Machine-learning estimates, not calculations

| Formula | Functional | Remark | W_sep [J m-2] |
|---|---|---|---|
| Fm-3m TaN(100) on R-3m CuRhO2(01-12) | surrogate r2SCAN+rVV10 | this method failed a lab check: work of separation | 2.93 |
| I4/mcm Mo5Ge3(101) on P4/mmm NbIr(101) | surrogate r2SCAN+rVV10 | - | 4.31 |